Predictions of a model fitted to DFT for known or invented materials (not first-principles results)

When Ag2CuSnSe4 (I4/mmm) is calculated with ML-r2SCAN meta-GGA, the shear modulus G is 23.0 GPa.
When Sb on Ge's site in Ag2MgGeS4 (I-4) is calculated with ML-HSE06 hybrid DFT (remark: further charges may be stable), the (+/0) CTL above the VBM is 1.46 eV.
When Li2NiO6Te (Pnn2) is calculated with ML-HSE06 hybrid DFT, the high-frequency dielectric constant ε_∞ is 4.94.
When Ga2Ru3V (P4/mmm) is calculated with ML-DFT (PBEsol), the shear modulus G is 112 GPa.